Compound, Symmetry, System, Method, Remark, Ionization potential [eV]
K2Al2O(PO4)2, P-1, "(01-1) face, from the bulk band edges", ML-HSE06, -, 8.15
Er2O2S, P-3m1, "(10-10) surface, from the bulk band edges", ML-HSE06, 4f levels left out, 6.77
Na4As2Se5, P-1, "(100) face, from the bulk band edges", ML-r²SCAN+rVV10, -, 5.03
FrCa6In3Se10F9, P-1, "(001) face, from the bulk band edges", ML-r²SCAN, -, 4.63